Output of a DFT surrogate for real and hypothetical materials

formula	space group	functional	highest phonon frequency [cm-1]
Cr2ZnSe4	No. 227	ML-r2SCAN	298
CoBiS	No. 14	ML-r2SCAN	370
ThOS	No. 198	ML-r2SCAN	551
CoLi2Cl4	No. 10	ML-r2SCAN+U	361
AuY3Ge3	No. 12	ML-r2SCAN	228
CrScCu2O4	No. 164	ML-r2SCAN+U	767
ordered Mo0.75W0.25O3	No. 2	ML-r2SCAN	1062
ordered Ca0.5Sr0.5Hf0.5Zr0.5O3	No. 4	ML-r2SCAN	816